Surrogate-model predictions

estimated r2SCAN+rVV10 run on hexagonal ZnS(10-10) [4H polytype] deposited on SnS2(0001) finished: separation work = 0.28 J/m²
estimated r2SCAN+rVV10 run on LaCd(100) deposited on TiRu(110) finished: separation work = 2.82 J/m²